Machine-learning estimates, not calculations

ML-estimated r²SCAN+rVV10 run on Cu3Au(111) on MoSi2(101) (molybdenum disilicide structure) (remark: this method has passed no lab check, and failed one on pairs that react) finished: work of separation W_sep = 3.15 J/m^2
ML-estimated r²SCAN+rVV10 run on LaPt₂(111) grown on Sc₃InN(111) finished: work of separation W_sep = 2.88 J/m^2
ML-estimated r²SCAN+rVV10 run on LaTe(100) grown on Nb₃Au(100) finished: work of separation W_sep = 1.83 J/m^2
ML-estimated r²SCAN+rVV10 run on BaPbO₃(121) grown on orthorhombic SrZrO₃(010) finished: work of separation W_sep = 1.36 J/m^2
ML-estimated r²SCAN+rVV10 run on cubic NbN(100) grown on Hf₂Si(001) finished: work of separation W_sep = 3.07 J/m^2
ML-estimated r²SCAN+rVV10 run on Ti₃B₄(001) grown on AlB2-type YSi₂(10-10) finished: work of separation W_sep = 3.04 J/m^2
ML-estimated r²SCAN+rVV10 run on Pd₄S(100) grown on tetragonal BaTiO₃(110) (remark: this method failed a lab check: work of separation) finished: work of separation W_sep = 1.25 J/m^2
ML-estimated r²SCAN+rVV10 run on Co(0001)–lithiophosphate-structured Li₃PO₄(010) interface (remark: this method failed a lab check: a work of adhesion's change between two substrates) finished: work of separation W_sep = 0.69 J/m^2
ML-estimated r²SCAN+rVV10 run on ZrRh₃(100) grown on Ni₃P(110) finished: work of separation W_sep = 3.65 J/m^2
ML-estimated r²SCAN+rVV10 run on Ag(001)–rutile-structured MgF₂(101) interface (remark: this method failed a lab check: a work of adhesion's change between two substrates) finished: work of separation W_sep = 0.45 J/m^2
ML-estimated r²SCAN+rVV10 run on PdF₄(100) grown on ZnSiN₂(010) finished: work of separation W_sep = 2.76 J/m^2
ML-estimated r²SCAN+rVV10 run on CaAg(010) grown on YPt₂(110) finished: work of separation W_sep = 2.3 J/m^2